Estimates for ideal, clean interfaces

compound, functional, remark, work of interfacial separation [J/m2]
Si3N4(10-10) (P31c) deposited on ZrOS(110) (P213), estimated r²SCAN+rVV10, -, 2.33
P6/mmm ThNi2(0001) on I4/mmm Ba2ZrS4(001), estimated r²SCAN+rVV10, this method failed a lab check: work of separation, 1.49
CuAu(001) (P4/mmm) deposited on V2AlC(0001) (P63/mmc), estimated r²SCAN+rVV10, -, 4.11
F-43m TmNiSb(110) on I4/mmm Ba2PbO4(001), estimated r²SCAN+rVV10, -, 1.84